Surrogate-model predictions

We ran ML-r²SCAN+rVV10 on Pm-3n V3Sn(110) on P42/mnm SnO2(110) (remark: this method failed a lab check: work of separation) and found that its separation work is 3.8 J/m².
When PtGe$_{2}$(110) (Pnnm)/CdSnP$_{2}$(110) (I$\bar{4}$2d) is calculated with ML-r²SCAN+rVV10 (remark: this method failed a lab check: work of separation), the separation work is 0.93 J/m².
We ran ML-r²SCAN+rVV10 on V$_{3}$Sn(100) (Pm$\bar{3}$n)/Ag$_{2}$BaSnS$_{4}$(001) (I222) (remark: this method failed a lab check: work of separation) and found that its separation work is 2.43 J/m².
When P63/mmc Pt2B(0001) on Pm-3m CoGa(110) is calculated with ML-r²SCAN+rVV10, the separation work is 3.43 J/m².
When Ti$_{6}$O(0001) (P$\bar{3}$1c)/YZn(111) (Pm$\bar{3}$m) is calculated with ML-r²SCAN+rVV10, the separation work is 3.16 J/m².
We ran ML-r²SCAN+rVV10 on Co$_{2}$Al$_{9}$(101) (P2$_{1}$/c)/Mo(100) (Im$\bar{3}$m) and found that its separation work is 4.38 J/m².
When La$_{2}$Hf$_{2}$O$_{7}$(110) (Fd$\bar{3}$m)/CaTiO$_{3}$(100) (Pnma) is calculated with ML-r²SCAN+rVV10, the separation work is 1.03 J/m².
We ran ML-r²SCAN+rVV10 on Cmcm Pd3Te2(010) on Fm-3m Au(110) and found that its separation work is 1.99 J/m².
When NiS(02$\bar{2}$1) (R3m)/Ge(110) (Fd$\bar{3}$m) is calculated with ML-r²SCAN+rVV10 (remark: this method failed a lab check: work of separation), the separation work is 1.61 J/m².
We ran ML-r²SCAN+rVV10 on the V(110)/graphite-type C(0001) interface (remark: this method failed its lab check) and found that its ideal work of separation (W$_{sep}$) is 1.75 J/m².
When P6/mmm LaCu2(10-11) on P21/c Pd7Se2(001) is calculated with ML-r²SCAN+rVV10, the separation work is 2.99 J/m².
When LaNi$_{2}$(100) (Fd$\bar{3}$m)/GeAsSe(001) (Pnna) is calculated with ML-r²SCAN+rVV10 (remark: this method failed a lab check: work of separation), the separation work is 2.1 J/m².
When BiI$_{3}$(01$\bar{1}$2) (R$\bar{3}$)/Ca$_{3}$VN$_{3}$(010) (Cmcm) is calculated with ML-r²SCAN+rVV10, the separation work is 0.74 J/m².
We ran ML-r²SCAN+rVV10 on Cu$_{3}$Ge(001) (Pmmn)/RbAlF$_{4}$(100) (P4/mbm) (remark: this method failed a lab check: work of separation) and found that its separation work is 0.37 J/m².
When TeO$_{3}$(0001) (R$\bar{3}$c)/ZnGeO$_{3}$(0001) (R$\bar{3}$) is calculated with ML-r²SCAN+rVV10, the separation work is 1.96 J/m².
We ran ML-r²SCAN+rVV10 on hexagonal WSe2 (0001) on a rhombohedral LiCoO2 (10-14) substrate and found that its separation work is 0.52 J/m².
We ran ML-r²SCAN+rVV10 on LaRh(010) (Cmcm)/ZrO$_{2}$(100) (P4$_{2}$/nmc) (remark: this method failed a lab check: work of separation) and found that its separation work is 1.38 J/m².
We ran ML-r²SCAN+rVV10 on Mo$_{3}$Ge(100) (Pm$\bar{3}$n)/LiZnN(100) (F$\bar{4}$3m) (remark: this method failed a lab check: work of separation) and found that its separation work is 3.27 J/m².
We ran ML-r²SCAN+rVV10 on P63/mmc V2AlC(0001) on Pm-3m BaMoO3(110) and found that its separation work is 2.91 J/m².
When LaAlO$_{3}$(110) (Pm$\bar{3}$m)/PtO$_{2}$(100) (Pnnm) is calculated with ML-r²SCAN+rVV10, the separation work is 3.19 J/m².
When Rh(111) on NbC(001) (rock salt structure) is calculated with ML-r²SCAN+rVV10 (remark: this method has passed no lab check, and failed one on pairs that react), the ideal work of separation (W$_{sep}$) is 3.64 J/m².
We ran ML-r²SCAN+rVV10 on Pnnm FeAs2(001) on Pnnm RuSb2(010) and found that its separation work is 2.06 J/m².
When Cmmm Nb5B6(010) on Fd-3m LaNi2(100) is calculated with ML-r²SCAN+rVV10, the separation work is 3.64 J/m².
When MnPS$_{3}$(001) (C2/m)/InGaAs$_{2}$(100) (P$\bar{4}$m2) [zincblende (110)] is calculated with ML-r²SCAN+rVV10, the separation work is 0.27 J/m².
We ran ML-r²SCAN+rVV10 on Ta$_{2}$Si(112) (I4/mcm)/CdCN$_{2}$(01$\bar{1}$2) (R$\bar{3}$m) (remark: this method failed a lab check: work of separation) and found that its separation work is 2.09 J/m².
When TiSi$_{2}$(010) (Fddd)/W(110) (Im$\bar{3}$m) is calculated with ML-r²SCAN+rVV10, the separation work is 4.2 J/m².
When Pnma ZrGe(001) on P-4m2 InGaSb2(100) [zincblende (110)] is calculated with ML-r²SCAN+rVV10 (remark: this method failed a lab check: work of separation), the separation work is 1.2 J/m².
We ran ML-r²SCAN+rVV10 on Fm-3m LaS(100) on Cmce CoGe2(111) and found that its separation work is 1.67 J/m².
When ZrSiS(001) (P4/nmm)/LuIr$_{2}$(100) (Fd$\bar{3}$m) is calculated with ML-r²SCAN+rVV10, the separation work is 2.2 J/m².
When Ta$_{2}$GaC(0001) (P6$_{3}$/mmc)/Li$_{2}$O(111) (Fm$\bar{3}$m) is calculated with ML-r²SCAN+rVV10 (remark: this method failed a lab check: work of separation), the separation work is 2.07 J/m².
When the Be(0001)/diamond-type C(110) interface is calculated with ML-r²SCAN+rVV10 (remark: this method failed its lab check), the ideal work of separation (W$_{sep}$) is 3.91 J/m².
When CoSn(10$\bar{1}$0) (P6/mmm)/BaS$_{3}$(100) (P$\bar{4}$2$_{1}$m) is calculated with ML-r²SCAN+rVV10 (remark: this method failed a lab check: work of separation), the separation work is 1.57 J/m².